Estimated by a model fitted to DFT

cubic Li2AgSb(110) on tetragonal MnF2(100) was studied in surrogate r²SCAN+rVV10, where its work of separation equals 1.16 J/m².
Fm-3m Au(100) on Im-3m Li(110) was studied in surrogate r²SCAN+rVV10, where its work of separation equals 3.02 J/m².
Within surrogate r²SCAN+rVV10, hexagonal Ti(10-10) on body-centered cubic Nb(110) is found to have a work of separation of 4.24 J/m².
Within surrogate r²SCAN+rVV10, tetragonal WSi2(101) on hexagonal Tc(10-10) is found to have a work of separation of 4.93 J/m².
Within surrogate r²SCAN+rVV10, body-centered cubic Nb(100) on monoclinic TaS3(10-2) is found to have a work of separation of 3.42 J/m².
Within surrogate r²SCAN+rVV10, chalcopyrite MgGeAs2(100) on triclinic Nb2Se9(010) is found to have a work of separation of 0.57 J/m².
Within surrogate r²SCAN+rVV10, cubic TaN(100) on post-perovskite CaPtO3(010) (remark: this method failed a lab check: work of separation) is found to have a work of separation of 2.14 J/m².
Within surrogate r²SCAN+rVV10, CuAu-I-type MnPt(001) on α-CaF2(110) (remark: this method failed a lab check: work of separation) is found to have a work of separation of 0.87 J/m².